Machine-learning estimates for possibly hypothetical materials (not simulated directly):

Crystal; Functional; Remark; θc [°]
V(110) on SiC(110) (zinc blende structure); ML-r2SCAN+rVV10; this method failed a lab check; 57